Within ML-r2SCAN+rVV10 with HSE06 band edges, h-BN monolayer supported on Ag(111) (remark: this method failed a lab check) is found to have an electron injection barrier of 2.67 eV. Within ML-r2SCAN+rVV10 with HSE06 band edges, WS₂ monolayer supported on As(0001) (remark: this method failed a lab check) is found to have an electron injection barrier of 0.55 eV. α-In₂Se₃ monolayer (octahedral In down) supported on Cu(110) was studied in ML-r2SCAN+rVV10 with HSE06 band edges (remark: this method failed a lab check), where its electron injection barrier equals -0.49 eV. Within ML-r2SCAN+rVV10 with HSE06 band edges, ZrS₃ monolayer supported on MoSi₂(110) (remark: this method failed a lab check) is found to have an electron injection barrier of 0.10 eV. Within ML-r2SCAN+rVV10 with HSE06 band edges, monolayer GaS on Zn(10-10) (remark: this method failed a lab check) is found to have an electron injection barrier of 0.74 eV. Within ML-r2SCAN+rVV10 with HSE06 band edges, ZrS₃ monolayer supported on Au(100) (remark: this method failed a lab check) is found to have an electron injection barrier of 0.17 eV. monolayer MoSSe (S side down) on Ti2CCl2 was studied in ML-r2SCAN+rVV10 with HSE06 band edges (remark: this method failed a lab check), where its electron injection barrier equals 0.38 eV. Within ML-r2SCAN+rVV10 with HSE06 band edges, SnSe monolayer supported on Ca₂N (remark: this method failed a lab check) is found to have an electron injection barrier of 0.65 eV. Within ML-r2SCAN+rVV10 with HSE06 band edges, antimonene monolayer supported on Td-WTe₂ (remark: this method failed a lab check) is found to have an electron injection barrier of 1.32 eV. Within ML-r2SCAN+rVV10 with HSE06 band edges, MoSi₂N₄ monolayer supported on Bi(011̄2) (remark: this method failed a lab check) is found to have an electron injection barrier of 0.38 eV. Within ML-r2SCAN+rVV10 with HSE06 band edges, monolayer PbI2 on Ru(10-10) (remark: this method failed a lab check) is found to have an electron injection barrier of 0.20 eV. Within ML-r2SCAN+rVV10 with HSE06 band edges, Bi₂Te₃ monolayer supported on TiSe₂ (remark: this method failed a lab check) is found to have an electron injection barrier of 0.26 eV.